LiSm2YTe5 in P2/c, monoclinic by ML-r2SCAN → energy difference between the first and second conduction bands 0.24 eV
TaBi5Nb6 in Immm, orthorhombic by ML-r2SCAN → Im ε_inter at ħω = 1.5 eV 29.0
PtSi (210)/Zn (0001) interface by ML-r2SCAN+rVV10 (remark: this method failed a lab check) → contact angle 1 °
IrPdPt in Pbcm, orthorhombic by ML-r2SCAN → optical absorption per unit volume of a small spherical particle in water between 400 and 700 nm 8.95 μm²/μm³